A fitted model's guesses.

a-Si51C24H13N12 (2.615 g/cm3) by ML-r2SCAN (remark: a learned potential made the glass) -> static dielectric constant ε_0 12
amorphous Au66Si34 oxide by ML-r2SCAN (remark: a learned potential made the glass) -> static dielectric constant ε_0 10
a-As34Zn20Se46 by ML-r2SCAN (remark: a learned potential made the glass) -> static dielectric constant ε_0 13
amorphous 30.8P2O5–49.6TiO2–19.5Y2O3 (mol%) by ML-r2SCAN (remark: a learned potential made the glass) -> static dielectric constant ε_0 13
a-Si0.62Al0.38O1.185N0.416 by ML-r2SCAN (remark: a learned potential made the glass) -> static dielectric constant ε_0 6.6
a-Si0.5B0.26Al0.24O1.622N0.085 by ML-r2SCAN (remark: a learned potential made the glass) -> static dielectric constant ε_0 4.5
a-La0.64Al0.36O0.863N0.425 by ML-r2SCAN (remark: a learned potential made the glass) -> static dielectric constant ε_0 23
a-Si0.53Al0.34Y0.08Ta0.05O0.726N0.726 by ML-r2SCAN (remark: a learned potential made the glass) -> static dielectric constant ε_0 10
amorphous 75BaO–25SiO2 (mol%) by ML-r2SCAN (remark: a learned potential made the glass) -> static dielectric constant ε_0 15
amorphous Y50Zr38Fe12 oxide by ML-r2SCAN (remark: a learned potential made the glass) -> static dielectric constant ε_0 21
amorphous S27Al21Te23Se29 by ML-r2SCAN (remark: a learned potential made the glass) -> static dielectric constant ε_0 15
amorphous 66.7La2O3–33.3ZrO2 (mol%) by ML-r2SCAN (remark: a learned potential made the glass) -> static dielectric constant ε_0 26